NbAs3PbO11 in Fd-3m, No. 227 by ML-HSE06 -> predicted bandgap energy 4.26 eV
R-3m Th3N4(0001) on C2/c Y2SiO5(10-1) by ML-r²SCAN+rVV10 with HSE06 band edges -> Ev(Th3N4) - Ev(Y2SiO5) 3.11 eV